Estimates, from a fitted model

For each compound: ML-estimated bandgap [eV]; ML-estimated mean atomic volume [Å³]; ML-estimated highest optical phonon frequency [cm⁻¹]; ML-estimated Debye temperature [K]
Ca0.6Ba0.4P4O11 = 7.5 13.45 1300 430
CsPbI0.9F2.1 = 3.3 29.0 320 130
Si0.13Ge0.87 = 0.8 22.3 400 380
Sn0.54Ge0.46Se = 1.0 25.1 220 190
K2C6O9NH7Se0.95S0.05 = 3.7 11.50 2800 270
Lu0.44Yb0.56VO4 = 3.6 12.94 940 420
PbRb4Cl6 = 4.3 33.9 190 150
LaF5O8 = 2.8 14.90 1200 220